Within ML-r2SCAN+rVV10, Ni(001) in contact with B-ended VB2(0001) (remark: this method failed a lab check) is found to have a work of separation of 5.02 J/m². Within ML-r2SCAN+rVV10, Cu(111) in contact with corundum-type Ga2O3(01−12) (remark: this method failed a lab check) is found to have a work of separation of 1.42 J/m². Pb(111) in contact with NiSi(111) was studied in ML-r2SCAN+rVV10 (remark: this method failed a lab check), where its work of separation equals 1.50 J/m². Within ML-r2SCAN+rVV10, Ni(001) on TiO2-ended SrTiO3(001) (cubic perovskite structure) (remark: this method failed a lab check) is found to have a work of separation of 1.91 J/m². Within ML-r2SCAN+rVV10, CuZn(110) in contact with Y2SiO5(−111) (remark: this method failed a lab check) is found to have a work of separation of 0.96 J/m². Ta(110) in contact with TiN(110) was studied in ML-r2SCAN+rVV10 (remark: this method failed a lab check), where its work of separation equals 4.09 J/m². Within ML-r2SCAN+rVV10, Sr(111) on SrO-ended SrTiO3(001) (cubic perovskite structure) (remark: this method failed a lab check) is found to have a work of separation of 1.04 J/m². Within ML-r2SCAN+rVV10, Rh(001) on Ti2N(101) (anti-rutile structure) (remark: this method failed a lab check) is found to have a work of separation of 4.64 J/m².